Surrogate-model predictions

With estimated HSE06, we obtain for the H_i-Li_i complex in polar orthorhombic HfO2 a binding energy (positive if they attract) (H_i(-1) + Li_i(+1) → H_i–Li_i(0)) of 0.42 eV.